# Output of a DFT surrogate for real and hypothetical materials (not simulated directly)

With ML-r²SCAN+rVV10, we obtain for the yttrium fluoride (001) (β-YF3 structure)/AgMg(110) interface (remark: this method failed a lab check) a W_sep of 0.86 J m-2.

Calculations on the lithium gallate (010) (β-NaFeO2 structure)/cadmium(0001) interface with ML-r²SCAN+rVV10 (remark: this method failed a lab check) yield a W_sep of 0.75 J m-2.

Calculations on the lanthanum oxychloride (001) (matlockite structure)/cadmium(0001) interface with ML-r²SCAN+rVV10 (remark: this method failed a lab check) yield a W_sep of 0.30 J m-2.

Calculations on the tantalum disilicide (11−21) (C40 structure)/palladium(111) interface with ML-r²SCAN+rVV10 (remark: this method failed a lab check) yield a W_sep of 4.56 J m-2.

Calculations on Ir(111) on MoSi2(001) (molybdenum disilicide structure) with ML-r²SCAN+rVV10 (remark: this method failed a lab check) yield a W_sep of 4.96 J m-2.

With ML-r²SCAN+rVV10, we obtain for Rh(001) on Ga-ended Ti2GaC(0001) (211 MAX structure) (remark: this method failed a lab check) a W_sep of 4.99 J m-2.

Calculations on Pt3Sn(111) on Ta3N5(011) (pseudobrookite structure) with ML-r²SCAN+rVV10 (remark: this method failed a lab check) yield a W_sep of 1.48 J m-2.

With ML-r²SCAN+rVV10, we obtain for Cd(0001) on K-ended KMgF3(001) (cubic perovskite structure) (remark: this method failed a lab check) a W_sep of 0.27 J m-2.

Calculations on Ca(111) on NiSi2(110) (fluorite structure) with ML-r²SCAN+rVV10 (remark: this method failed a lab check) yield a W_sep of 2.35 J m-2.

With ML-r²SCAN+rVV10, we obtain for Pt(001) on SrVO3(110) (cubic perovskite structure) (remark: this method failed a lab check) a W_sep of 1.41 J m-2.

With ML-r²SCAN+rVV10, we obtain for CoAl(110) on Re-ended ReB2(0001) (rhenium diboride structure) (remark: this method failed a lab check) a W_sep of 4.78 J m-2.

With ML-r²SCAN+rVV10, we obtain for the potassium tantalate (110) (cubic perovskite structure)/nickel(001) interface (remark: this method failed a lab check) a W_sep of 1.39 J m-2.

Calculations on the tantalum nitride (001) (rock salt structure)/palladium(111) interface with ML-r²SCAN+rVV10 (remark: this method failed a lab check) yield a W_sep of 3.77 J m-2.

Calculations on Nb(110) on Nb-ended NbB2(0001) (aluminium diboride structure) with ML-r²SCAN+rVV10 (remark: this method failed a lab check) yield a W_sep of 5.19 J m-2.

Calculations on the silicon nitride (0001) (β-silicon nitride structure)/lead(111) interface with ML-r²SCAN+rVV10 (remark: this method failed a lab check) yield a W_sep of 0.71 J m-2.

With ML-r²SCAN+rVV10, we obtain for the Sr-terminated strontium zirconate (010) (orthorhombic perovskite structure)/lead(111) interface (remark: this method failed a lab check) a W_sep of 0.53 J m-2.

Calculations on the lead tungstate (001) (scheelite structure)/CuAu(101) interface with ML-r²SCAN+rVV10 (remark: this method failed a lab check) yield a W_sep of 0.59 J m-2.

Calculations on the scandium disilicate (111) (thortveitite structure)/zirconium(0001) interface with ML-r²SCAN+rVV10 (remark: this method failed a lab check) yield a W_sep of 2.03 J m-2.

Calculations on Ba(110) on LiTaO3(11−20) (lithium niobate structure) with ML-r²SCAN+rVV10 (remark: this method failed a lab check) yield a W_sep of 1.40 J m-2.

Calculations on the lanthanum scandate (100) (orthorhombic perovskite structure)/ruthenium(0001) interface with ML-r²SCAN+rVV10 (remark: this method failed a lab check) yield a W_sep of 1.68 J m-2.

With ML-r²SCAN+rVV10, we obtain for the potassium tantalate (110) (cubic perovskite structure)/antimony(0001) interface (remark: this method failed a lab check) a W_sep of 0.29 J m-2.

Calculations on the C-terminated molybdenum monocarbide (0001) (tungsten carbide structure)/rhodium(001) interface with ML-r²SCAN+rVV10 (remark: this method failed a lab check) yield a W_sep of 6.28 J m-2.

Calculations on the yttrium orthosilicate (−111) (X2 oxyorthosilicate structure)/niobium(110) interface with ML-r²SCAN+rVV10 (remark: this method failed a lab check) yield a W_sep of 1.51 J m-2.

Calculations on the Ta-terminated ditantalum nitride (10−11) (ε-Fe2N structure)/platinum(001) interface with ML-r²SCAN+rVV10 (remark: this method failed a lab check) yield a W_sep of 5.95 J m-2.